These calculated values have been blurred a little, so none is exact

We ran approximate HSE06 on Ca substituting for Hf next to a single Nb atom replacing Hf in monoclinic HfO2 in P21/c and found that its binding energy (positive if they attract) (Ca_Hf(-2) + Nb_Hf(0) → Ca_Hf–Nb_Hf(-2)) is -0.58 eV.
When Si substituting for Al next to N at a site normally held by O in θ-Al2O3 is calculated with approximate HSE06, the binding energy for all-neutral constituents is 5 eV.
When the P_Si substitutional defect immediately neighbouring one H atom in an interstitial position in silicon is calculated with approximate HSE06, the binding energy for all-neutral constituents is 1.3 eV.
We ran approximate HSE06 on the first-neighbour pair formed by C occupying one Si site and one B atom in place of a host Si atom in 4H-SiC and found that its complex binding energy, B_Si(0) + C_Si(0) → B_Si–C_Si(0) is 0.62 eV.